Every entry in this file is a machine-learned estimate of what the listed functional would return, not a calculated or measured result. Some random noise has been added.

Modelling Tl(0001) on CrB-type NbB(111) with 4.9 atoms/nm² of N trapped beneath the film (remark: this method has passed no lab check, and failed one on pairs that react) with ML-predicted r2SCAN+rVV10, one finds that the relaxed interfacial work of separation is 1.14 J/m2.
If you need the neutral binding energy (referenced to the two isolated neutral defects, positive if pairing is favoured) for a defect pair in WSe2 (P63/mmc) with In substituting for W next to a vacancy on the W sublattice, ML-predicted HSE06 gives 0.3 eV.
The ML-predicted r2SCAN value of the interface segregation energy for an extra Pd atom between lattice sites at the boundary between Si(110) and a film of Au (fcc) (remark: an idealized interface) is -1.0 eV.
Estimated binding energy (drop in energy from two distant neutral defects to one neutral pair) for substitutional Hf on the Si site immediately neighbouring a single Ge vacancy in SiGe (F-43m) (ML-predicted HSE06): about 2.31 eV.
With the ML-predicted HSE06 functional, the association energy (energy released on pairing, with all species neutral) for the 1NN complex of substitutional P on the Zn site with interstitial Mn in ZnTe (F-43m) works out to about 2.10 eV.
For the work of adhesion (energy per area to part the interface into relaxed surfaces, leaving the impurity where the energy is lower) of Ag(111) bonded to Fe2P-type Pd2Si(11-21) with C at 4.7 atoms per nm² in between (remark: this method has passed no lab check, and failed one on pairs that react), ML-predicted r2SCAN+rVV10 yields 2.0 J/m².
Using ML-predicted r2SCAN+rVV10, we find that the film-substrate work of separation (including relaxation, with the impurity remaining on the surface where it is more stable) for a film of Pb(111) on La2SiO5(100) (X1 oxyorthosilicate structure) with 1.40 ML of F at the interface (remark: this method failed a lab check: a work of adhesion's change between two substrates) is about 1.3 J/m2.
Density functional theory with ML-predicted r2SCAN puts the dopant segregation energy (positive if the dopant prefers the semiconductor interior to every interface site) for an interstitial Ru atom located at the Si(110)/MoNi3 boundary (remark: an idealized interface) at -2.6 eV.
